Machine-learning estimates, not calculations

With surrogate hybrid DFT (HSE06), we obtain for the (Sc_Si–N_i) defect complex in zinc-blende GeSi (ordered mixed crystal) a binding energy (positive if they attract) (Sc_Si(-1) + N_i(0) → Sc_Si–N_i(-1)) of 0.39 eV.
Calculations on the (Li_i–Li_i) defect complex in B4 OZn with ML-predicted hybrid DFT (HSE06) yield a binding energy (positive if they attract) (Fermi level at the valence band's top) of -0.32 eV.
With surrogate DFT (r2SCAN), we obtain for Re migration by the interstitial mechanism in C (Fd-3m) (diamond-cubic, charge 0) a migration barrier of 2.86 eV.
With ML-estimated hybrid DFT (HSE06), we obtain for the (Be_Si–Mo_Zr) defect complex in zircon-type O4SiZr a binding energy (positive if they attract) (Be_Si(-2) + Mo_Zr(+1) → Be_Si–Mo_Zr(-1)) of 1.07 eV.